Compound	Symmetry	Case	Theory	Remark	Result
Zr4GeC3	P63/mmc	-	ML-r²SCAN	-	solar-weighted absorptance of an optically thick sample 47.0 %
TaPd5Al4	P4/mmm	-	ML-r²SCAN	-	real part of the dielectric function at 633 nm -7.4
Ti2VPd	Cmmm, No. 65	-	ML-r²SCAN	-	λ × ρ_0 14.2 ×10⁻¹⁶ Ω m²
InP3S9	Cc, No. 9	-	ML-r²SCAN	-	maximum harvesting FOM (e_31,f)²/(ε_0ε_r) 0.25 GPa
SrCaSi	Pnma, No. 62	Pd(Ca) center, defect formation energy minimized over growth conditions	ML-r2SCAN with HSE06 band edges	further charges may be stable	formation energy at the VBM for charge state 0 1.74 eV
ZrNbTe4	P-3m1, No. 164	-	ML-r2SCAN+rVV10	-	real part of the dielectric function at 633 nm 2.0
AgMnAlO3	P1, No. 1	-	ML-r2SCAN+rVV10	-	phonon free energy at 600 K -63 meV/atom
Ta3Fe4Ni3N4	I4mm	-	ML-r²SCAN	-	Young's modulus 285 GPa
ZnAl2Te4(100) on a BaSnO3(110) substrate	-	-	ML-r2SCAN+rVV10	-	shortest nearest-neighbour distance across the interface 2.00 Å
a-Si0.91Ca0.09OxNy (N/(N+O) = 0.15)	-	-	ML-r2SCAN+rVV10	a learned potential made the glass	average cation coordination number 4.15
ZrVGe2	P2/m	-	ML-r²SCAN	-	maximum integrated spin magnetization within an atomic sphere 1.22 Bohr magnetons
Mo5As4	I4/m, No. 87	-	ML-r²SCAN	-	electronic density of states at the Fermi level N(E_F) 0.394 per eV per atom